Estimated by a model fitted to DFT

formula; method; remark; result
interface between Au (111) and ZrSiO4 (101); ML-predicted r2SCAN+rVV10; this method failed a lab check: a work of adhesion's change between two substrates; ideal work of separation (W_sep) 0.9 J/m^2
VB (010) [Cmcm] covered by BaPd (010) [Cmcm]; ML-predicted r2SCAN+rVV10; -; separation work 1.67 J/m^2
AgScSe2 (10-10) [P-3m1] covered by TaB (010) [Cmcm]; ML-predicted r2SCAN+rVV10; this method failed a lab check: work of separation; separation work 2.7 J/m^2
P4/mmm TiAl(110) on P63/mcm Sc5Ge3(0001); ML-predicted r2SCAN+rVV10; -; separation work 2.34 J/m^2
ZrMo2O8 (001) [C2/c] covered by Rh2P (100) [Fm-3m]; ML-predicted r2SCAN+rVV10; this method failed a lab check: work of separation; separation work 1.47 J/m^2
R-3m NaInS2(10-14) on Fm-3m BaO(100); ML-predicted r2SCAN+rVV10; -; separation work 0.86 J/m^2
Ni(001) on LiGaO2(100) (β-NaFeO2 structure); ML-predicted r2SCAN+rVV10; this method failed a lab check: a work of adhesion's change between two substrates; ideal work of separation (W_sep) 2.2 J/m^2
interface between Sr (111) and BaF2 (111); ML-predicted r2SCAN+rVV10; this method failed a lab check: a work of adhesion's change between two substrates; ideal work of separation (W_sep) 0.53 J/m^2
KLaTe2 (10-11) [R-3m] covered by NiTiO3 (0001) [R-3]; ML-predicted r2SCAN+rVV10; -; separation work 0.84 J/m^2
Ga2O3 (0001) [R-3c] covered by LiZnN (110) [F-43m]; ML-predicted r2SCAN+rVV10; -; separation work 1.87 J/m^2
R-3m CdCN2(11-20) on I-42d CuBSe2(101); ML-predicted r2SCAN+rVV10; -; separation work 1.19 J/m^2
Sr4P2O (110) [I4/mmm] covered by NbAs (103) [I41md]; ML-predicted r2SCAN+rVV10; this method failed a lab check: work of separation; separation work 0.78 J/m^2